Rough figures, taken from calculations and perturbed at random

| compound | space group | case | method | remark | result |
|---|---|---|---|---|---|
| α-quartz SiO2 | - | Sn occupying one Si site as a nearest neighbour of one Al atom in place of a host Si atom | approximate HSE06 | some electrons of Al_Si–Sn_Si(-2) may be the host's own | transition level above valence band (-1/-2) 7.53 eV |
| o-HfO2 | Pca21 | N_O substitutional defect adjacent to Mg on the Hf sublattice | approximate HSE06 | the host may rearrange around Mg_Hf–N_O(0); Mg_Hf–N_O(-1) has rearranged away from the named sites; the host may rearrange around Mg_Hf–N_O(-1) | ε(0/-1) above the valence band maximum 2.29 eV |